Calculated results with some random noise added

polar orthorhombic HfO2, 1NN complex of substitutional Si on the Hf site with Sr occupying one Hf site by approximate HSE06 (remark: some electrons of Si_Hf–Sr_Hf(-4) may be the host's own) → Fermi-level-dependent binding energy at the conduction band's bottom -0.15 eV
bixbyite Y2O3, Hf_Y-Si_Y pair by approximate HSE06 → binding energy of the complex formed via Hf_Y(-1) + Si_Y(-1) → Hf_Y–Si_Y(-2) 0.82 eV
Hf0.5Zr0.5O2 in hafnia's polar orthorhombic form, with Hf and Zr in alternate (001) planes, La on Hf's site next to Y on Zr's site by approximate HSE06 → association energy for La_Hf(-1) + Y_Zr(-1) → La_Hf–Y_Zr(-2) 0.38 eV
4H-SiC, nearest-neighbor pair of scandium replacing a silicon atom and substitutional chlorine on the carbon sublattice by approximate HSE06 → binding energy of the pair in charge state +2 2.1 eV
zinc-blende GaSb (F-43m), Si on Sb's site next to a vacancy of Sb by approximate HSE06 (remark: Si_Sb–v_Sb can rearrange into a lower defect; v_Sb can rearrange into a lower defect) → binding energy (positive if they attract) (between neutral defects) 1.04 eV
w-AlN, vacant nitrogen site beside substitutional yttrium on the aluminum sublattice by approximate HSE06 → pair binding energy (Y_Al(0) + v_N(-1) → Y_Al–v_N(-1)) 1.51 eV
zinc-blende GaP, Mg_Ga substitution next to Zn on the Ga site by approximate HSE06 → binding energy (positive if they attract) (Fermi level at mid-gap) -0.73 eV
β-Ga2O3, complex of Mg at a Ga site and a S_O substitution by approximate HSE06 → binding energy (positive if they attract) (Fermi level at the conduction band's bottom) -0.01 eV
cassiterite (SnO2), zinc substituting for tin beside aluminum on the tin site by approximate HSE06 (remark: the host may rearrange around Al_Sn–Zn_Sn(0)) → charge-neutral pair binding energy 1.33 eV
wurtzite GaN, nearest-neighbor pair of scandium on the gallium site and phosphorus at a nitrogen site by approximate HSE06 → binding energy (positive if they attract) (between neutral defects) 0.26 eV
diamond-cubic Ge (Fd-3m), vacancy on the Ge site beside a S_Ge substitution by approximate HSE06 → fixed-charge binding energy for S_Ge(+1) + v_Ge(-2) → S_Ge–v_Ge(-1) 2.48 eV
monoclinic ZrO2 (P21/c), vacancy left by a missing O atom adjacent to one Sr atom in place of a host Zr atom by approximate HSE06 → pair binding energy at total charge -1 1.22 eV